Values estimated by a neural network (not first-principles results)

AlTe6Ga6 (Immm) was studied in ML-DFT-r2SCAN, where its bulk modulus K equals 36.4 GPa.
Within ML-DFT-r2SCAN, ZrO$_2$-TiO$_2$-SiO$_2$ glass (molar ratio 84:8:8) (remark: a learned potential made the glass) is found to have a dielectric constant κ (static) of 22.1.